{"formula": "Cd5V4O15", "sg": "No. 164", "xc": "ML-DFT-r2SCAN", "Debye temperature θ_D from the average phonon frequency [K]": 680}
{"formula": "Ag2SnFeO4", "sg": "No. 10", "xc": "ML-r²SCAN+U", "Debye temperature θ_D from the average phonon frequency [K]": 568}
{"formula": "Ag2MnSnTe4", "sg": "No. 31", "xc": "ML-DFT-r2SCAN", "Debye temperature θ_D from the average phonon frequency [K]": 200}
{"formula": "RuAu", "sg": "No. 62", "xc": "ML-DFT-r2SCAN", "Debye temperature θ_D from the average phonon frequency [K]": 251}